amorphous Al69Ta23Mg8 oxynitride with 39% N by ML-r²SCAN+rVV10 (remark: a learned potential made the glass) -> ρ 5.05 g cm⁻³
SnMoO5 (space group P4/n, No. 85) by ML-r²SCAN+rVV10 -> compression modulus 45.8 GPa
As2O5 (space group Pmmn) by ML-r²SCAN+rVV10 -> isotopically pure average lattice thermal conductivity at room temperature (r2SCAN, BTE) 10.3 W m⁻¹ K⁻¹
Sr3In2As4 (space group C2/c), (110) surface, from the bulk band edges by ML-HSE06 -> ionization energy 3.74 eV
GaGeAsS (space group P-6m2, No. 187), (20-21) surface plane by ML-r²SCAN+rVV10 -> surface energy 0.89 J/m²
amorphous MgGeAsTeSe (atomic ratio Mg:Ge:As:Te:Se = 6:13:10:64:7) by ML-HSE06 (remark: a learned potential made the glass) -> estimated E_gap (excl. tail states) 1.41 eV
Na3BiB4O9 (space group P21/m) by ML-r2SCAN -> conduction-band effective mass 1.73 m₀
NdTeO3Br (space group P4/nmm) by ML-r²SCAN+rVV10 -> conduction-band effective mass 0.33 m₀
La5Al2Te2 (space group Cmce, No. 64) by ML-r²SCAN+rVV10 -> unscreened plasma frequency 1.54 eV
Fm-3m Pt(100) on I-42m Cu2WSe4(001) by ML-r²SCAN+rVV10 with HSE06 band edges (remark: this method failed a lab check) -> n-type Schottky barrier height 0.84 eV
MgSbO4 (space group P21/c, No. 14) by ML-r2SCAN -> estimated bandgap energy 1.22 eV
Ta6Mn8Al7CdBi2O43 (space group P3m1, No. 156), neutral vacant O site, oxygen chemical potential at its upper limit by ML-r2SCAN -> E_f 2.45 eV